Machine-learning estimates, not calculations

MgPdF<sub>6</sub>(0001) [R-3]/AlPO<sub>4</sub>(0001) [P3<sub>1</sub>21] junction / surrogate r²SCAN+rVV10 / interface separation energy: 1.76 J/m2
PrB<sub>6</sub>(111) [Pm-3m]/BaCu<sub>2</sub>O<sub>2</sub>(100) [I4<sub>1</sub>/amd] junction / surrogate r²SCAN+rVV10 (remark: this method failed a lab check: work of separation) / interface separation energy: 1.2 J/m2
Ga(100) [Cmce]/Hf<sub>2</sub>S(0001) [P6<sub>3</sub>/mmc] junction / surrogate r²SCAN+rVV10 / interface separation energy: 3.35 J/m2
PrMg(110) [Pm-3m]/LaZn(110) [Pm-3m] junction / surrogate r²SCAN+rVV10 / interface separation energy: 1.9 J/m2
LuMg(110) [Pm-3m]/Au(111) [Fm-3m] junction / surrogate r²SCAN+rVV10 / interface separation energy: 3.51 J/m2
Pm-3m NdCd(100) on F-43m SiC(100) / surrogate r²SCAN+rVV10 (remark: this method failed a lab check: work of separation) / interface separation energy: 4.16 J/m2
Rh(111) [Fm-3m]/LaMg<sub>3</sub>(110) [Fm-3m] junction / surrogate r²SCAN+rVV10 / interface separation energy: 3.77 J/m2
ScAl<sub>3</sub>(100) [Pm-3m]/CdSiAs<sub>2</sub>(110) [I-42d] junction / surrogate r²SCAN+rVV10 (remark: this method failed a lab check: work of separation) / interface separation energy: 1.47 J/m2
Ti<sub>2</sub>GaC(10-10) [P6<sub>3</sub>/mmc]/Ti<sub>2</sub>GaN(10-10) [P6<sub>3</sub>/mmc] junction / surrogate r²SCAN+rVV10 / interface separation energy: 4.36 J/m2
Cu<sub>3</sub>Au(100) [Pm-3m]/Gd<sub>2</sub>Ti<sub>2</sub>O<sub>7</sub>(100) [Fd-3m] junction / surrogate r²SCAN+rVV10 (remark: this method failed a lab check: work of separation) / interface separation energy: 1.07 J/m2
P-6m2 TaN(10-10) on P4mm BaTiO3(100) / surrogate r²SCAN+rVV10 (remark: this method failed a lab check: work of separation) / interface separation energy: 1.98 J/m2
P63/mmc VP(10-10) on Fm-3m Au(111) / surrogate r²SCAN+rVV10 / interface separation energy: 1.9 J/m2
Cmcm SrSn(010) on Fm-3m HfC(100) / surrogate r²SCAN+rVV10 / interface separation energy: 0.98 J/m2
AcH<sub>2</sub>(110) [Fm-3m]/Sr<sub>3</sub>BiN(110) [Pm-3m] junction / surrogate r²SCAN+rVV10 (remark: this method failed a lab check: work of separation) / interface separation energy: 1.06 J/m2
Mg(0001) [P6<sub>3</sub>/mmc]/SrPd<sub>2</sub>(111) [Fd-3m] junction / surrogate r²SCAN+rVV10 / interface separation energy: 1.65 J/m2
WC(10-10) [P-6m2]/Pt<sub>2</sub>Si<sub>3</sub>(0001) [P6<sub>3</sub>/mmc] junction / surrogate r²SCAN+rVV10 / interface separation energy: 3.25 J/m2
Pm-3m LiTl(100) on P42/mnm RuIn3(101) / surrogate r²SCAN+rVV10 (remark: this method failed a lab check: work of separation) / interface separation energy: 1.48 J/m2
YMg(110) [Pm-3m]/Ti<sub>3</sub>AlC(100) [Pm-3m] junction / surrogate r²SCAN+rVV10 / interface separation energy: 2.4 J/m2
R3m InSe(0001) on Fm-3m Cs2TeBr6(111) / surrogate r²SCAN+rVV10 / interface separation energy: 0.22 J/m2
Pt<sub>2</sub>Ge(10-10) [P-62m]/AgTcO<sub>4</sub>(101) [I4<sub>1</sub>/a] junction / surrogate r²SCAN+rVV10 (remark: this method failed a lab check: work of separation) / interface separation energy: 0.99 J/m2
Pd<sub>2</sub>Ge(10-10) [P-62m]/RuB<sub>2</sub>(001) [Pmmn] junction / surrogate r²SCAN+rVV10 / interface separation energy: 3.61 J/m2
V<sub>3</sub>B<sub>4</sub>(110) [Immm]/BaS(100) [Fm-3m] junction / surrogate r²SCAN+rVV10 (remark: this method failed a lab check: work of separation) / interface separation energy: 0.94 J/m2
MgAu(110) [Pm-3m]/La<sub>2</sub>BiO<sub>2</sub>(101) [I4/mmm] junction / surrogate r²SCAN+rVV10 / interface separation energy: 1.26 J/m2
V<sub>3</sub>B<sub>2</sub>(110) [P4/mbm]/Ta<sub>2</sub>AlC(0001) [P6<sub>3</sub>/mmc] junction / surrogate r²SCAN+rVV10 / interface separation energy: 6.04 J/m2